Estimated by a model fitted to DFT

compound	system	theory	remark	result
monoclinic hafnium dioxide	Ta-W pair (Ta_{Hf}–W_{Hf})	ML-estimated HSE	-	E_bind for Ta_{Hf}• + W_{Hf}• -> (Ta_{Hf}–W_{Hf})•• (isolated defects minus complex) -0.12 eV
4H-silicon carbide	Mg-H pair (Mg_{C}–Hᵢ)	ML-HSE	shallow levels aren't counted	transition level ε(+/0) measured from the VBM 1.07 eV